Estimates from a network trained on simulations for possibly hypothetical materials

According to ML-r²SCAN+rVV10, orthorhombic AuBiSe2 [Pccm] has a me* of 0.3 m0.

At the ML-r2SCAN meta-GGA level, Cu with N in solid solution (900 K) shows a free energy change per solute atom on segregation from the bulk to grain boundaries of -0.6 eV.

At the ML-HSE06 hybrid DFT level, monoclinic BaLaHfTaO4N2 [P2_1] shows an estimated bandgap of 3.1 eV.

According to ML-DFT (PBEsol), Y2NiAg2 [I4/mmm] has an electron-phonon resistivity at 300 K of 16 μΩ·cm.